Estimates, from a fitted model

Columns: ML-estimated c lattice parameter [nm]; ML-estimated volume per atom [Å³]
AlGaHgS₄ (I4̄): 0.978 22.3
As₀.₉₂Sb₀.₀₈ (R3̄m): 1.762 22.4
Cs₄Mg₃CaH₁₂ (R3̄m): 1.556 17.64
Co₂Si₂O₇ (P4₁2₁2): 0.913 11.09
LuMoH₃CO₇ (P4₁): 0.892 10.68
YBiS (P4/nmm): 0.947 25.4
CaCr₂P₂ (I4/mmm): 1.141 16.28
ReS₂F₁₂ (R3̄): 1.112 14.32
BaErCuFeS₅ (P4mm): 0.897 21.7
LiRb2BF6 (R-3m): 1.287 14.50
Na₃EuBi₂ (P3̄m1): 0.850 31.3
NdAu₃O₇ (R3̄c): 1.035 13.90
Cr₀.₆Ga₁.₄O₃ (R3̄c): 1.561 9.79
Ba2ZnO2F2 (I4/mmm): 1.543 16.55
Sr2Re3Si5 (P4/mnc): 0.630 18.51
LiCaRe₃O₁₂ (P6₃/m): 0.950 15.37
AlZn₂AgS₄ (I4̄2m): 1.050 20.3
TmSi2Ir3 (P6/mmm): 0.3916 15.57
KGdO₂ (R3̄m): 1.870 16.68
SrHg₂P₂ (P3̄m1): 0.788 23.8
Cu₂SeI₂ (R3̄m): 1.899 27.1
SmB₁.₈₅Ga₀.₁₅N₂ (P4/mbm): 0.668 10.96
S₄NaBiO₁₄ (I4): 1.406 13.80
Mo₀.₂Nb₀.₂Sb₀.₂Ti₀.₂Au₀.₁W₀.₁Si₂ (P6₂22): 1.045 14.77
BaSn₄Ir₂ (P4/ncc): 0.791 23.9
CdMnO₃ (R3̄): 1.613 11.14
Ag(EuSe)2 (I4/mmm): 0.968 27.5
Sr₂HN (R3̄m): 1.940 19.74
Ba₃MnN₃F (P6₃/m): 0.872 20.1
Sr₅CaCu₆As₆ (P6₃/mmc): 1.088 21.7
RbCrH8N2O8 (I-42m): 0.923 9.89
Ba0.39K0.61Fe2As2 (I4/mmm): 1.495 20.5